## Fm-3m NaCl(100)/F-43m AlSb(110) interface
ML-r2SCAN+rVV10 results
dipole-induced potential shift at the interface: -1.6 eV

## Ca3TiNb3N8 (space group R-3m)
ML-DFT-r2SCAN results
product of resistivity and mean free path: 29 ×10⁻¹⁶ Ω m²